Output of a DFT surrogate for real and hypothetical materials (not calculations).

| Compound | Space group | Theory | Hole polaron effective mass [m_e] |
|---|---|---|---|
| rhombohedral AgCoS<sub>2</sub> | R-3m | ML-r2SCAN | 1.34 |
| rhombohedral Ca<sub>21</sub>Hf<sub>4</sub>S<sub>4</sub>Se<sub>28</sub>Sr<sub>3</sub> | R3 | ML-r2SCAN+rVV10 and r2SCAN | 1.80 |
| orthorhombic GaO<sub>4</sub>P | Pnc2 | ML-r2SCAN | 15.1 |
| orthorhombic Be<sub>3</sub>Cd<sub>4</sub>Mg<sub>9</sub>S<sub>12</sub>Se<sub>4</sub> | Imma | ML-r2SCAN+rVV10 and r2SCAN | 1.62 |
| monoclinic AgClH<sub>8</sub>N<sub>2</sub>Sb<sub>12</sub> | C2 | ML-r2SCAN+rVV10 and r2SCAN | 0.79 |
| edgarbaileyite (Hg<sub>6</sub>O<sub>7</sub>Si<sub>2</sub>) | - | ML-r2SCAN | 1.46 |
| triclinic LiO<sub>5</sub>SeTa | P-1 | ML-r2SCAN | 8.8 |
| monoclinic AsGaO<sub>9</sub>Sr<sub>2</sub>Zn<sub>3</sub> | Cc | ML-r2SCAN | 13.2 |